Machine-learning estimates, not calculations

Crystal, Method, Remark, W_sep [J m⁻²]
D019 Ti3Al(0001)/orthorhombic TiGe2(010) interface, estimated r2SCAN+rVV10, -, 3.4
film of Nb(110) on δ-MoN-structured MoN(0001), estimated r2SCAN+rVV10, "this method has passed no lab check, and failed one on pairs that react", 5
Fm-3m LaH2(111) on P-62m CaAgP(0001), estimated r2SCAN+rVV10, this method failed a lab check: work of separation, 0.8
Al3Sc(111) on N-ended TaN(0001) (tungsten carbide structure), estimated r2SCAN+rVV10, "this method has passed no lab check, and failed one on pairs that react", 4.9
hexagonal Hf(0001)/tetragonal Nb3B2(111) interface, estimated r2SCAN+rVV10, -, 4.7
cubic Ge(111)/rhombohedral KErS2(0001) interface, estimated r2SCAN+rVV10, -, 0.4
L12 VRh3(100)/cubic LuS(100) interface, estimated r2SCAN+rVV10, -, 3.1
NaCl-type ThP(100)/tetragonal Pt2Si(100) interface, estimated r2SCAN+rVV10, -, 2.2
cubic TiRu(100)/monoclinic Cu2SnS3(010) interface, estimated r2SCAN+rVV10, this method failed a lab check: work of separation, 3.3
R-3 BaSnF6(11-20) on C2/c LuNbO4(22-1), estimated r2SCAN+rVV10, -, 1.1
face-centered cubic Al(111)/rhombohedral RbErS2(10-14) interface, estimated r2SCAN+rVV10, this method failed a lab check: work of separation, 0.7
Fd-3m CoAl2O4(100) on I41/amd BaCu2O2(001), estimated r2SCAN+rVV10, -, 2.4
trigonal Li2ZrF6(20-21)/orthorhombic SrCaSn(100) interface, estimated r2SCAN+rVV10, -, 0.3
B3 BeTe(100)/cubic GaAs(100) interface, estimated r2SCAN+rVV10, -, 1.5
cubic Cu3VS4(110)/orthorhombic Ca3SiO(001) interface, estimated r2SCAN+rVV10, -, 1.6
cubic Cu3Au(100)/γ-Ni(100) interface, estimated r2SCAN+rVV10, -, 4
cubic LiBr(100)/body-centered cubic Ag3PO4(100) interface, estimated r2SCAN+rVV10, -, 0.7
orthorhombic Ti3B4(001)/rhombohedral Al2O3(01-12) interface, estimated r2SCAN+rVV10, this method failed a lab check: work of separation, 1.7
Cu3Au-type HfIr3(111)/cubic LiZn(111) interface, estimated r2SCAN+rVV10, -, 2.9
rhombohedral HgIn(11-20)/rhombohedral TlSbTe2(0001) interface, estimated r2SCAN+rVV10, this method failed a lab check: work of separation, 0.6
hexagonal Hf3Al3C5(0001)/hexagonal HfB2(10-11) interface, estimated r2SCAN+rVV10, -, 3.1
cubic YH2(111)/cubic C(110) interface, estimated r2SCAN+rVV10, this method failed a lab check: work of separation, 2.9
anti-ThCr2Si2-type La2BiO2(103)/tetragonal La2O2Te(103) interface, estimated r2SCAN+rVV10, this method failed a lab check: work of separation, 1.6
tetragonal Zr2Ni(101)/cubic Nb3Sn(100) interface, estimated r2SCAN+rVV10, -, 3.8